ML-r²SCAN gives Rb₂SnO₂S (Cmcm) a c-axis hole effective mass of 1.38 m₀.